- CaZnF4 (101) (I4_1/a) contacted by HoHg (110) (Pm-3m), coincidence cell 2: ML-r²SCAN+rVV10 with HSE06 band edges (remark: this method failed a lab check; 4f levels left out) n-type Schottky barrier 0.91 eV
- InGaP2 (100) (P-4m2) [zincblende (110)] contacted by PdSb2 (111) (Pa-3): ML-r²SCAN+rVV10 with HSE06 band edges (remark: this method failed a lab check) n-type Schottky barrier 1.08 eV
- Pm-3m HfRu(111) on Fm-3m CaSe(100): ML-r²SCAN+rVV10 with HSE06 band edges (remark: this method failed a lab check) n-type Schottky barrier 0.64 eV
- Fm-3m HfB12(110) on P63mc AlN(10-10): ML-r²SCAN+rVV10 with HSE06 band edges (remark: this method failed a lab check) n-type Schottky barrier 2.52 eV